Crystal, Symmetry, Case, Method, Remark, Result
MnCoAl₄O₈, No. 216, -, ML-r²SCAN+U and HSE06, -, static dielectric constant 9.4
Fd3̄m Ge (100) contacted by P3̄m1 Sb₂Te (0001), -, -, ML-r²SCAN+rVV10 with HSE06 band edges, this method failed a lab check, φ_Bn 0.62 eV
glassy In₀.₆₁Te₀.₃₉O₁.₇, -, -, ML-r²SCAN+rVV10, a learned potential made the glass, Young modulus 72 GPa
KCoAs₂O₇, No. 160, -, ML-r2SCAN, -, formation energy per atom -1.44 eV/atom
"R3̄c LaAlO₃ (101̄1) contacted by Fm3̄m TiN (100), lattice match 3", -, -, ML-r²SCAN+rVV10 with HSE06 band edges, this method failed a lab check, φ_Bn 0.68 eV
Ca₂Zr₁₅C₁₄N₆, No. 63, -, ML-HSE06, -, estimated VBM–CBM gap 0.00 eV
PtSb₇, No. 225, -, ML-r2SCAN, -, bulk resistivity at room temperature 26.4 micro-ohm cm
In₅W₈O₂₀, No. 14, -, ML-r2SCAN, -, bare plasma frequency ω_pl 1.27 eV
Cs₃SmP₂S₈ (001), No. 53, from the bulk band edges, ML-r²SCAN+rVV10, 4f levels left out, VBM depth below vacuum 4.59 eV
"interface of K₀.₅Na₀.₅NbO₃ with PbZrO₃, coherently strained to (001)-oriented Ba₀.₅Sr₀.₅Sn₀.₂₅Ge₀.₇₅O₃", -, -, an ML model of a dielectric-dependent hybrid + spin-orbit coupling, this method failed a lab check, conduction-band edge of the second layer above that of the first layer 1.08 eV
ScZnGa₆ (132), No. 65, -, ML-r2SCAN, -, work function φ 4.18 eV
Ba2SiO4, Pnma, N on O's site, ML-r²SCAN with HSE06 band edges, further charges may be stable, (+1/0) defect level above the top of the valence band 1.76 eV